Surrogate-model predictions

[ML-predicted r2SCAN+rVV10] Pm-3m TbHg(111) on I-4 Ti3Ge(110): work of separation = 2.68 J/m2
[ML-predicted r2SCAN+rVV10] film of cubic ScS(100) on monoclinic NbSe3(001): work of separation = 1.15 J/m2
[ML-predicted r2SCAN+rVV10] film of trigonal CaI2(0001) on cubic Li3Sb(111): work of separation = 0.23 J/m2
[ML-predicted r2SCAN+rVV10] Fm-3m Au(110) on R-3c CaCO3(0001) (remark: this method failed a lab check: work of separation): work of separation = 0.57 J/m2